Estimated by a model fitted to DFT

Within ML-predicted HSE06, B occupying one Mg site paired with the Ca_Mg substitutional defect at nearest-neighbour distance in periclase (MgO) (remark: shallow levels aren't counted) is found to have a transition level above valence band (0/-1) of 6.06 eV. Within ML-HSE06, the P-on-S substitution adjacent to K at an interstitial site in 2H-MoS2 (space group P63/mmc) is found to have a binding energy associated with P_S(-1) + K_i(+1) → P_S–K_i(0) of 0.54 eV. Within surrogate r2SCAN, interstitial platinum diffusion in Si3N4 (space group P63/m) (β-phase, charge +2) is found to have a hopping barrier for long-range diffusion of 0.65 eV. Ca(i) in the +2 charge state in GaSb (zinc-blende) was studied in ML-predicted r2SCAN, where its long-range migration barrier equals 1.28 eV. Within ML-estimated HSE06, the nearest-neighbour pair of an extra Cu atom between lattice sites and the Sn-on-Ca substitution in fluorite CaF2 (remark: shallow levels aren't counted) is found to have a -1/-2 thermodynamic level (from VBM) of 8.74 eV. Within ML-predicted HSE06, a complex of the Mo-on-Al substitution and substitutional Si on the Al site at nearest-neighbour separation in θ-Al2O3 (space group C2/m) (remark: shallow levels aren't counted) is found to have a transition level for -1/-2 relative to the VBM of 6.45 eV. Be on the In site paired with Zn at an In site in cubic In2O3 was studied in surrogate HSE06, where its binding energy (positive if they attract) (Be_In(+1) + Zn_In(-1) → Be_In–Zn_In(0)) equals 1.05 eV. Within estimated HSE06, the Ag_La-N_O pair in hexagonal La2O3 (remark: shallow levels aren't counted) is found to have a distance of the 0/-2 level below the conduction band of 2.82 eV. One C atom in place of a host Y atom directly beside Sb substituting for Y in cubic Y2O3 (space group Ia-3) was studied in surrogate HSE06 (remark: shallow levels aren't counted), where its thermodynamic +1/-1 level above the valence band equals 3.96 eV. An extra Cu atom between lattice sites immediately neighbouring a single K interstitial in wurtzite ZnO (space group P63mc) was studied in estimated HSE06 (remark: shallow levels aren't counted), where its ε(+3/+2) referenced to the valence band edge equals 0.41 eV. Migration of interstitial sulfur in HfO2 (space group Pca21) (polar orthorhombic, charge 0) was studied in surrogate r2SCAN, where its activation energy for migration equals 0.86 eV. Within estimated r2SCAN, Ge(i) in the +2 charge state in cubic BN is found to have a migration energy of 2.58 eV. A vacant Si site directly beside Cd on the Si sublattice in low quartz (SiO2) was studied in surrogate HSE06, where its stabilization energy of the pair in Cd_Si(-2) + v_Si(-4) → Cd_Si–v_Si(-6) equals -2.51 eV. Within ML-predicted HSE06, an oxygen atom occupying a nitrogen site beside a Mn_Al substitution in wurtzite AlN is found to have a binding energy of the pair in charge state +1 of 0.35 eV. Within ML-r2SCAN, Ni_C–V_C pair with charge -2 in C (space group Fd-3m) (diamond-cubic) is found to have a migration energy of 7.08 eV. Within ML-estimated HSE06, a complex of a single Mg atom replacing Zr and substitutional Y on the Zr site at nearest-neighbour separation in monoclinic ZrO2 is found to have a pair binding energy (Mg_Zr(-2) + Y_Zr(-1) → Mg_Zr–Y_Zr(-3)) of -0.25 eV.